# ML estimates (not simulated directly)

## Gd$_3$Ga$_5$SiO$_{14}$ [P3, No. 143]
ML-r2SCAN results
optical dielectric constant: 3.7

## YNb$_7$O$_{19}$ [P$\bar{6}$c2, No. 188]
ML-HSE06 results
optical dielectric constant: 5.2

## YInF6 [P4/nmm]
ML-r2SCAN results
electronic contribution to the dielectric constant from r2SCAN: 2.1

## KVO$_2$(HPO$_4$) [Pbca, No. 61]
ML-r2SCAN results
electronic contribution to the dielectric constant from r2SCAN: 3.0

## Mn(SeO$_4$)$_2$ [C2/m, No. 12]
ML-HSE06 results
optical dielectric constant: 3.4

## Sr$_6$SiH$_{18}$Ir$_2$ [P3, No. 143]
ML-HSE06 results
optical dielectric constant: 4.2

## Ba$_2$LaNbO$_6$ [C2/m, No. 12]
ML-HSE06 results
optical dielectric constant: 4.2

## Fr4KNaGa2F12 [R-3m]
ML-r2SCAN results
optical dielectric constant: 2.3

## Zn2Al2O5 [Cm]
ML-r2SCAN results
electronic contribution to the dielectric constant from r2SCAN: 3.3

## Na2SrPuO4 [P2/m]
ML-HSE06 results
optical dielectric constant: 3.3

## ZrB$_4$S$_8$ [C2/c, No. 15]
ML-r2SCAN results
optical dielectric constant: 7.4

## ordered In$_{0.75}$Al$_{0.25}$P [P$\bar{4}$3m, No. 215]
ML-HSE06 results
optical dielectric constant: 9

## BaTi$_4$WN$_8$ [P2/m, No. 10]
ML-r2SCANh results
optical dielectric constant: 8

## ScGeBO5 [P63mc]
ML-r2SCAN results
optical dielectric constant: 3.7

## Cu2HgGeS4 [P-42c]
ML-r2SCAN results
electronic contribution to the dielectric constant from r2SCAN: 10

## ordered Cs$_2$MgSe$_{0.25}$S$_{1.75}$ [Ibam, No. 72]
ML-HSE06 results
optical dielectric constant: 3.5